Machine-learning estimates, not calculations

estimated r2SCAN+rVV10 predicts that a cubic PrH₂(110)/rhombohedral Sb(0001) stack has a work of separation of 0.92 J/m².

estimated r2SCAN+rVV10 predicts that a hexagonal NiSb(0001)/trigonal Sb₂Te(0001) stack has a work of separation of 1.69 J/m².

estimated r2SCAN+rVV10 predicts that P-6m2 TaN(11-20) on Im-3m Mo(100) has a work of separation of 4.38 J/m².

estimated r2SCAN+rVV10 predicts that a hexagonal Mg(0001)/cubic MgAl₂O₄(110) stack (remark: this method failed a lab check: work of separation) has a work of separation of 1.03 J/m².

estimated r2SCAN+rVV10 gives Pm-3m Pd3Sn(110) on Pnma CaSnO3(100) (remark: this method failed a lab check: work of separation) a work of separation of 1.72 J/m².

estimated r2SCAN+rVV10 gives a hexagonal Sc₅Ge₃(0001)/cubic LaSn₃(111) stack a work of separation of 1.81 J/m².

estimated r2SCAN+rVV10 gives a cubic TiIr₃(100)/orthorhombic LaGaO₃(100) stack (remark: this method failed a lab check: work of separation) a work of separation of 2.43 J/m².

estimated r2SCAN+rVV10 predicts that a tetragonal NbAs(101)/B32 LiGa(110) stack has a work of separation of 2.01 J/m².

estimated r2SCAN+rVV10 gives Pmn21 Cu2CdGeS4(010) on P-3m1 AgScSe2(10-12) a work of separation of 0.47 J/m².

estimated r2SCAN+rVV10 gives a cubic Ti₂C(111)/monoclinic MoTe₂(001) stack a work of separation of 2.45 J/m².

estimated r2SCAN+rVV10 predicts that a trirutile MgSb₂O₆(101)/monoclinic ScNbO₄(010) stack has a work of separation of 1.09 J/m².

estimated r2SCAN+rVV10 predicts that a rhombohedral RbYS₂(10-14)/rhombohedral SrZrN₂(10-14) stack has a work of separation of 0.64 J/m².

estimated r2SCAN+rVV10 predicts that NiAl(110) on Re-ended ReB2(0001) (rhenium diboride structure) (remark: this method has passed no lab check, and failed one on pairs that react) has a work of separation of 4.49 J/m².

estimated r2SCAN+rVV10 gives I-42d CuInSe2(110) on P4/nmm LaSF(001) a work of separation of 0.67 J/m².

estimated r2SCAN+rVV10 predicts that P4/mmm MnIr(110) on Aem2 Bi2TeO5(100) (remark: this method failed a lab check: work of separation) has a work of separation of 1.72 J/m².

estimated r2SCAN+rVV10 gives P63/mmc Pm(0001) on I4/mcm Cr5B3(001) a work of separation of 3.72 J/m².

estimated r2SCAN+rVV10 gives an α-Ge₃N₄(10-10)/cubic Rb₂Te(110) stack a work of separation of 1.32 J/m².

estimated r2SCAN+rVV10 gives a tetragonal ZnGeAs₂(101)/tetragonal ZnCN₂(110) stack a work of separation of 0.49 J/m².

estimated r2SCAN+rVV10 predicts that a rhombohedral perovskite CsGeI₃(11-20)/orthorhombic Zn₂SnO₄(010) [spinel (110)] stack has a work of separation of 0.49 J/m².

estimated r2SCAN+rVV10 predicts that P42/mnm TiO2(101) on P-3m1 Pr2O2S(0001) has a work of separation of 1.35 J/m².

estimated r2SCAN+rVV10 predicts that P63/mmc Ru(0001) on Pnma LaYO3(110) (remark: this method failed a lab check: work of separation) has a work of separation of 1.35 J/m².

estimated r2SCAN+rVV10 predicts that a cubic RuAl(110)/trigonal CaCd₂As₂(0001) stack (remark: this method failed a lab check: work of separation) has a work of separation of 1.75 J/m².

estimated r2SCAN+rVV10 gives a Cd(0001) coating on Zr-ended 211 MAX-type Zr₂SnC(0001) (remark: this method has passed no lab check, and failed one on pairs that react) a work of separation of 2.65 J/m².

estimated r2SCAN+rVV10 gives R-3m MoB2(10-11) on P63/mmc SrIn2P2(0001) (remark: this method failed a lab check: work of separation) a work of separation of 2.37 J/m².

estimated r2SCAN+rVV10 gives a cubic RuAl(111)/cubic LiZn(111) stack a work of separation of 3.9 J/m².

estimated r2SCAN+rVV10 gives Pm-3m Sr3SnO(100) on Pm-3n Mo3Si(100) a work of separation of 2.54 J/m².

estimated r2SCAN+rVV10 predicts that a body-centered cubic Li(110)/zircon TbVO₄(110) stack (remark: this method failed a lab check: work of separation) has a work of separation of 1.69 J/m².

estimated r2SCAN+rVV10 predicts that a hexagonal HfB₂(0001)/SiC(111)A (F-43m) stack (remark: this method failed a lab check: work of separation) has a work of separation of 5.33 J/m².

estimated r2SCAN+rVV10 gives a C11b TaNi₂(110)/orthorhombic YGe(001) stack a work of separation of 2.79 J/m².

estimated r2SCAN+rVV10 gives Pnnm NiSb2(101) on C2/m MgV2O6(001) (remark: this method failed a lab check: work of separation) a work of separation of 0.45 J/m².

estimated r2SCAN+rVV10 gives a B2 SmRh(110)/hexagonal V₂AlC(0001) stack a work of separation of 3.69 J/m².

estimated r2SCAN+rVV10 gives an orthorhombic SrSn(010)/rhombohedral RbNdSe₂(10-11) stack (remark: this method failed a lab check: work of separation) a work of separation of 0.45 J/m².